At the ML-r2SCAN level, Zr3Co8Pt in R3m shows a shear modulus of 61 GPa.

At the ML-r2SCAN+rVV10 with HSE06 band edges level, TeO2(100) covered by Ru(0001) shows an electron barrier of 2.05 eV.

At the ML-HSE06 level, B14H12Cl2Se2 in P2_1/c shows an estimated band gap of 4.85 eV.

According to ML-r2SCAN+rVV10 with HSE06 band edges, an Ir(110) contact to single-layer arsenene (remark: this method failed a lab check) has an electron barrier of 0.93 eV.